Estimated by a model fitted to DFT

| Compound | Theory | Remark | Work of separation [J/m²] |
|---|---|---|---|
| Zr (0001) in contact with LiCl (110) | ML-r2SCAN+rVV10 | this method failed a lab check: a work of adhesion's change between two substrates | 0.9 |
| tetragonal Zr5Te4 (100) grown on cubic YMg (100) | ML-r2SCAN+rVV10 | - | 1.4 |
| α-Ti3SiC2 (0001) grown on Cu3Au-type VIr3 (111) | ML-r2SCAN+rVV10 | - | 5.7 |
| orthorhombic Zr3AlN (001) grown on L12-ordered CuAu3 (111) | ML-r2SCAN+rVV10 | - | 3.2 |
| R-3m Ba3As2O8(01-12) on R-3 CaSnO3(10-14) | ML-r2SCAN+rVV10 | - | 1.1 |
| Cmcm Sr3Sn2O7(100) on I-42m Cu2CdSnS4(001) | ML-r2SCAN+rVV10 | - | 0.7 |
| R-3c PrAlO3(01-12) on F-43m AlP(100) | ML-r2SCAN+rVV10 | - | 2.1 |
| B3 AlSb (110) grown on rhombohedral BiAlO3 (11-20) | ML-r2SCAN+rVV10 | - | 1.5 |
| tetragonal TaAs (001) grown on chalcopyrite MgGeAs2 (110) | ML-r2SCAN+rVV10 | this method failed a lab check: work of separation | 2.7 |
| cubic Na2S (111) grown on hexagonal SrAgP (10-10) | ML-r2SCAN+rVV10 | - | 0.5 |
| Fd-3m Si(100) on R3m BaTiO3(11-20) | ML-r2SCAN+rVV10 | - | 1.9 |
| P-6m2 WC(10-10) on I41/amd Sn(101) | ML-r2SCAN+rVV10 | - | 2.1 |
| Li(110) on TiO2(110) (brookite structure) | ML-r2SCAN+rVV10 | this method failed a lab check: a work of adhesion's change between two substrates | 2.6 |
| hexagonal MoN (10-10) grown on cubic TiIr3 (110) | ML-r2SCAN+rVV10 | - | 4.6 |
| cubic Ir (100) grown on rhombohedral Sb (0001) | ML-r2SCAN+rVV10 | - | 2.4 |
| R-3m Y2C(10-14) on F-43m InAs(110) | ML-r2SCAN+rVV10 | this method failed a lab check: work of separation | 1.6 |